Surrogate-model predictions for possibly hypothetical materials (not simulated directly)

formula & functional & remark & VBO (first layer − the second layer) [eV] \\
\hline
junction between In0.4375Ga0.5625As0.9375Sb0.0625 and Ga0.25In0.75P, pseudomorphic on InP(001) & ML-HSE06 with spin–orbit coupling & this method failed a lab check & 0.4 \\
junction between Al0.4375Ga0.5625As0.8125Sb0.1875 and Al0.0625Ga0.9375As0.4375Sb0.5625, pseudomorphic on ZnSe(001) & ML-HSE06 with spin–orbit coupling & this method failed a lab check & -0.6 \\
junction between InP0.4375As0.5625 and Al0.3125In0.6875As, pseudomorphic on InP(001) & ML-HSE06 with spin–orbit coupling & this method failed a lab check & 0.0 \\
In0.3125Ga0.6875As0.75Sb0.25/CdSe on GaSb(001) & ML-HSE06 with spin–orbit coupling & this method failed a lab check & 1.1 \\
In0.5625Al0.3125Ga0.125Sb/In0.5Al0.5Sb on MgTe(001) & ML-HSE06 with spin–orbit coupling & this method failed a lab check & 0.1 \\
junction between Hg0.1875Cd0.25Mg0.5625Te and zinc telluride, pseudomorphic on CdTe(001) & ML-HSE06 with spin–orbit coupling & this method failed a lab check & -0.5 \\
junction between In0.5Al0.3125Ga0.1875As and In0.75Ga0.25As0.3125P0.6875, pseudomorphic on InP(001) & ML-HSE06 with spin–orbit coupling & this method failed a lab check & 0.1 \\
junction between GaN0.9375As0.0625 and Al0.375In0.625As, pseudomorphic on GaAs(001) & ML-HSE06 with spin–orbit coupling & this method failed a lab check & -0.9 \\
AlAs0.625Sb0.375/Al0.625Ga0.375As0.125Sb0.875 on GaAs(001) & ML-HSE06 with spin–orbit coupling & this method failed a lab check & -0.7 \\
junction between CdTe0.1875Se0.8125 and MgTe0.3125Se0.6875, pseudomorphic on GaSb(110) & ML-HSE06 with spin–orbit coupling & this method failed a lab check & 0.5 \\
junction between Mg0.4375Cd0.5625S and MgSe0.1875S0.8125, pseudomorphic on GaAs(001) & ML-HSE06 with spin–orbit coupling & this method failed a lab check & 0.3 \\
In0.3125Al0.6875N/In0.125Al0.1875Ga0.6875N on GaN(0001) & ML-HSE06 with spin–orbit coupling & this method failed a lab check & 0.0 \\
junction between Al0.0625Ga0.9375As0.625P0.375 and magnesium sulfide, pseudomorphic on In0.375Ga0.625As(001) & ML-HSE06 with spin–orbit coupling & this method failed a lab check & 2.4 \\
Al0.4375Ga0.5625As/Si0.53125Ge0.46875 on InP(001) & ML-HSE06 with spin–orbit coupling & this method failed a lab check & -0.4 \\
junction between Ga0.6875Al0.3125Sb and In0.125Al0.125Ga0.75Sb, pseudomorphic on In0.0625Ga0.9375Sb(001) & ML-HSE06 with spin–orbit coupling & this method failed a lab check & -0.1 \\
In0.4375Ga0.5625As/In0.4375Al0.5625As on InP(001) & ML-HSE06 with spin–orbit coupling & this method failed a lab check & 0.3 \\